formula & symmetry & case & theory & total energy change on exchanging the positions of two nearby atoms [eV] \\
\hline
BaIn2Al2 & P4/nmm & Ba and In on each other's sites, charge: 0 & ML-r2SCAN & 2.6 \\